- Mn₄Ir₇Si₆(211) surface [Im3̄m]: ML-r2SCAN work function φ 4.65 eV
- Hf2Se3 [C2/c], (001) surface: ML-r2SCAN work function φ 3.67 eV
- La₂Ni₈As(102) surface [Amm2]: ML-r2SCAN work function φ 3.57 eV
- Bi₃Mo₄O₁₆(010) surface [Cc]: ML-r2SCAN work function φ 5.29 eV